Calculated results with some random noise added

approximate hybrid DFT (HSE06) gives a defect pair of silicon replacing aluminum and scandium replacing aluminum in Al1 N1 an E_bind (Sc(Al)^{0} + Si(Al)^{-} -> (Sc(Al)-Si(Al))^{-}, energy released on pairing) of 0.67 eV.